| crystal | functional | remark | CBO (second layer − the first layer) [eV] |
|---|---|---|---|
| Si0.09375Ge0.90625/Si0.8125Ge0.1875 on Ge(001) | ML-HSE06 with spin–orbit coupling | this method failed a lab check | -0.6 |
| In0.4375Ga0.5625P/Zn0.125Mg0.875S on InP(001) | ML-HSE06 with spin–orbit coupling | this method failed a lab check | 0.6 |
| Ga<sub>0.625</sub>In<sub>0.375</sub>As/Ga<sub>0.6875</sub>In<sub>0.3125</sub>P interface on InP(001) | ML-HSE06 with spin–orbit coupling | this method failed a lab check | 0.5 |
| In<sub>0.9375</sub>Al<sub>0.0625</sub>As<sub>0.875</sub>Sb<sub>0.125</sub>/indium phosphide interface on GaSb(001) | ML-HSE06 with spin–orbit coupling | this method failed a lab check | 0.4 |
| InAs0.3125P0.6875/In0.1875Al0.375Ga0.4375P on AlAs0.0625P0.9375(110) | ML-HSE06 with spin–orbit coupling | this method failed a lab check | 0.6 |
| GaSb/In0.8125Al0.1875Sb on In0.875Al0.125Sb(001) | ML-HSE06 with spin–orbit coupling | this method failed a lab check | 0.3 |
| In0.4375Ga0.5625As/In0.375Ga0.625As on Si(001) | ML-HSE06 with spin–orbit coupling | this method failed a lab check | 0.0 |
| Ga<sub>0.0625</sub>Al<sub>0.9375</sub>As/In<sub>0.625</sub>Ga<sub>0.375</sub>As<sub>0.0625</sub>P<sub>0.9375</sub> interface on InP(001) | ML-HSE06 with spin–orbit coupling | this method failed a lab check | -0.3 |
| Ga<sub>0.8125</sub>In<sub>0.1875</sub>As/InP<sub>0.25</sub>As<sub>0.75</sub> interface on Cd<sub>0.375</sub>Mg<sub>0.625</sub>S(001) | ML-HSE06 with spin–orbit coupling | this method failed a lab check | -0.3 |
| Al<sub>0.125</sub>In<sub>0.875</sub>As/In<sub>0.625</sub>Al<sub>0.375</sub>As<sub>0.5</sub>Sb<sub>0.5</sub> interface on InAs(001) | ML-HSE06 with spin–orbit coupling | this method failed a lab check | 0.6 |
| Hg<sub>0.3125</sub>Mg<sub>0.6875</sub>S<sub>0.0625</sub>Se<sub>0.9375</sub>/GaSb<sub>0.6875</sub>As<sub>0.3125</sub> interface on GaAs(001) | ML-HSE06 with spin–orbit coupling | this method failed a lab check | 0.5 |
| In<sub>0.125</sub>Al<sub>0.6875</sub>Ga<sub>0.1875</sub>P/AlP<sub>0.3125</sub>As<sub>0.6875</sub> interface on In<sub>0.125</sub>Al<sub>0.875</sub>P(001) | ML-HSE06 with spin–orbit coupling | this method failed a lab check | -0.1 |
| Mg<sub>0.3125</sub>Hg<sub>0.6875</sub>S/In<sub>0.625</sub>Al<sub>0.375</sub>As<sub>0.4375</sub>P<sub>0.5625</sub> interface on ZnTe(001) | ML-HSE06 with spin–orbit coupling | this method failed a lab check | 0.8 |
| Sn<sub>0.125</sub>Ge<sub>0.875</sub>/Ge<sub>0.84375</sub>Si<sub>0.15625</sub> interface on Si<sub>0.75</sub>Ge<sub>0.25</sub>(001) | ML-HSE06 with spin–orbit coupling | this method failed a lab check | 0.1 |
| InSb<sub>0.4375</sub>P<sub>0.5625</sub>/AlSb<sub>0.125</sub>As<sub>0.875</sub> interface on InP(110) | ML-HSE06 with spin–orbit coupling | this method failed a lab check | 0.4 |
| Cd0.25Mg0.75S/In0.1875Al0.1875Ga0.625As on GaAs(001) | ML-HSE06 with spin–orbit coupling | this method failed a lab check | -0.2 |
| In<sub>0.1875</sub>Ga<sub>0.8125</sub>As<sub>0.6875</sub>Sb<sub>0.3125</sub>/AlSb<sub>0.5</sub>As<sub>0.5</sub> interface on Zn<sub>0.125</sub>Cd<sub>0.875</sub>Se(001) | ML-HSE06 with spin–orbit coupling | this method failed a lab check | 0.7 |
| Ga<sub>0.5</sub>In<sub>0.5</sub>As/Ga<sub>0.5</sub>Al<sub>0.5</sub>As interface on GaAs(001) | ML-HSE06 with spin–orbit coupling | this method failed a lab check | 0.7 |
| Ga<sub>0.25</sub>Al<sub>0.75</sub>As/In<sub>0.1875</sub>Ga<sub>0.8125</sub>As<sub>0.625</sub>P<sub>0.375</sub> interface on GaP(001) | ML-HSE06 with spin–orbit coupling | this method failed a lab check | 0.2 |
| Al0.125Ga0.875P/GaAs on AlP0.75Sb0.25(001) | ML-HSE06 with spin–orbit coupling | this method failed a lab check | 0.0 |
| Ga<sub>0.625</sub>In<sub>0.375</sub>As/Al<sub>0.25</sub>In<sub>0.75</sub>P interface on In<sub>0.25</sub>Ga<sub>0.75</sub>As(001) | ML-HSE06 with spin–orbit coupling | this method failed a lab check | 0.6 |
| InAs0.75Sb0.25/In0.875Al0.125P on AlP0.3125Sb0.6875(001) | ML-HSE06 with spin–orbit coupling | this method failed a lab check | 0.6 |
| In<sub>0.1875</sub>Ga<sub>0.8125</sub>As<sub>0.6875</sub>Sb<sub>0.3125</sub>/InP<sub>0.8125</sub>As<sub>0.1875</sub> interface on InP(001) | ML-HSE06 with spin–orbit coupling | this method failed a lab check | 0.0 |
| Al<sub>0.75</sub>In<sub>0.25</sub>Sb/In<sub>0.3125</sub>Ga<sub>0.6875</sub>As<sub>0.125</sub>Sb<sub>0.875</sub> interface on AlSb(110) | ML-HSE06 with spin–orbit coupling | this method failed a lab check | -0.8 |
| In<sub>0.1875</sub>Al<sub>0.125</sub>Ga<sub>0.6875</sub>As<sub>0.875</sub>P<sub>0.125</sub>/magnesium sulfide interface on In<sub>0.81</sub>Al<sub>0.19</sub>As(001) | ML-HSE06 with spin–orbit coupling | this method failed a lab check | 0.9 |
| Ga<sub>0.0625</sub>Al<sub>0.9375</sub>As/Zn<sub>0.8125</sub>Cd<sub>0.1875</sub>S<sub>0.5625</sub>Se<sub>0.4375</sub> interface on In<sub>0.375</sub>Al<sub>0.625</sub>As(001) | ML-HSE06 with spin–orbit coupling | this method failed a lab check | -0.3 |
| Pb<sub>0.09375</sub>Ge<sub>0.90625</sub>/GaSb<sub>0.3125</sub>P<sub>0.6875</sub> interface on In<sub>0.25</sub>Ga<sub>0.75</sub>As(001) | ML-HSE06 with spin–orbit coupling | this method failed a lab check | 0.4 |
| Ga<sub>0.875</sub>In<sub>0.125</sub>Sb/InSb<sub>0.125</sub>As<sub>0.875</sub> interface on GaSb(001) | ML-HSE06 with spin–orbit coupling | this method failed a lab check | -0.8 |
| Ge0.9375Sn0.0625/GaP0.625Sb0.375 on Ge(110) | ML-HSE06 with spin–orbit coupling | this method failed a lab check | 0.4 |
| Ga<sub>0.125</sub>In<sub>0.875</sub>As/In<sub>0.25</sub>Ga<sub>0.75</sub>As<sub>0.75</sub>Sb<sub>0.25</sub> interface on In<sub>0.5</sub>Ga<sub>0.5</sub>P(001) | ML-HSE06 with spin–orbit coupling | this method failed a lab check | 0.4 |
| In<sub>0.1875</sub>Al<sub>0.5</sub>Ga<sub>0.3125</sub>N/zinc oxide interface on GaN(0001) | ML-HSE06 with spin–orbit coupling | this method failed a lab check | -0.4 |
| Ga<sub>0.75</sub>In<sub>0.25</sub>As/Ga<sub>0.25</sub>Al<sub>0.75</sub>As interface on InP(110) | ML-HSE06 with spin–orbit coupling | this method failed a lab check | 0.8 |